# Output of a DFT surrogate

## NbHfO₃N (P2₁/c)
ML-DFT-HSE06 results
remark: without LO-TO splitting
maximum zone-center phonon frequency (no LO-TO splitting): 838 1/cm

## GaAu (Pnma)
ML-DFT-r2SCAN results
remark: without LO-TO splitting
maximum zone-center phonon frequency (no LO-TO splitting): 192 1/cm

## KInMo3SeF27 (P-3m1)
ML-DFT-r2SCAN results
remark: without LO-TO splitting
maximum zone-center phonon frequency (no LO-TO splitting): 772 1/cm

## Tl3S5 (Pnma)
ML-r2SCAN0 results
remark: without LO-TO splitting
maximum zone-center phonon frequency (no LO-TO splitting): 548 1/cm

## Ti₂NaLaO₆ (Cmmm)
ML-r2SCANh results
remark: without LO-TO splitting
maximum zone-center phonon frequency (no LO-TO splitting): 839 1/cm

## Na7NbO6 (R3)
ML-DFT-HSE06 results
remark: without LO-TO splitting
maximum zone-center phonon frequency (no LO-TO splitting): 679 1/cm

## Fe₆Zn₃Mn₂Sc₉Mg₇ (P3m1)
ML-DFT-r2SCAN results
remark: without LO-TO splitting
maximum zone-center phonon frequency (no LO-TO splitting): 313 1/cm

## TcOSr3 (P212121)
ML-DFT-r2SCAN results
remark: without LO-TO splitting
maximum zone-center phonon frequency (no LO-TO splitting): 384 1/cm

## Zn₃Sb₂O₈ (C222₁)
ML-r2SCAN0 results
remark: without LO-TO splitting
maximum zone-center phonon frequency (no LO-TO splitting): 789 1/cm

## NaTiCo2Si3O10 (I41/amd)
ML-r2SCAN+U results
remark: without LO-TO splitting
maximum zone-center phonon frequency (no LO-TO splitting): 1080 1/cm

## GaAsO4 (Cmmm)
ML-DFT-r2SCAN results
remark: without LO-TO splitting
maximum zone-center phonon frequency (no LO-TO splitting): 827 1/cm

## Tb₃AlB₆Rh₆Au (Cm)
ML-DFT-r2SCAN results
remark: without LO-TO splitting
maximum zone-center phonon frequency (no LO-TO splitting): 723 1/cm